Estimates, from a fitted model

For each compound: ML-estimated polycrystalline bulk modulus [GPa]; ML-estimated highest phonon frequency [cm⁻¹]
FeGaCrO$_{4}$ 180, 710
CsB$_{6}$ 130, 1100
Zn$_{3}$S$_{2}$ 66, 350
F-43m Ti1.108Fe1.222C0.04N0.96 230, 630
Y$_{4}$BeS$_{7}$ 78, 500
IrMn$_{4}$ 140, 290
ErNbCo$_{2}$B$_{2}$O$_{2}$ 200, 840
P4$_{2}$/mnm S$_{2}$Ni$_{2}$Ge 90, 380
P6$_{3}$/mmc Ru$_{2}$N 310, 560
P$\bar{6}$m2 GeO 35, 570
LaCuPd2 100, 190
ZnGeO$_{3}$ 200, 720
Sc$_{0.83}$Zr$_{0.17}$F$_{3.4}$ 71, 620
Zr0.85Ta0.15 100, 190
Ag$_{0.25}$Na$_{0.75}$GaO$_{2}$ 79, 770
LiK3(RhO3)2 51, 710
La$_{2}$AgBr$_{7}$ 30, 170
KXe$_{2}$ 5.5, 150
MgV 74, 310
Pmn21 KMnVO4·H2O 44, 2000
Nb3N5 290, 810
Pbca RbInO$_{2}$ 70, 580
CaRh$_{0.7}$Ir$_{0.3}$O$_{3}$ 160, 680
LaN$_{0.297}$C$_{0.693}$ 80, 860